Estimated by a model fitted to DFT

When Pd (111)/B-terminated aluminium diboride-structured ZrB2 (0001) is calculated with estimated r2SCAN+rVV10 (remark: this method has passed no lab check, and failed one on pairs that react), the work of separation is 4.66 J/m².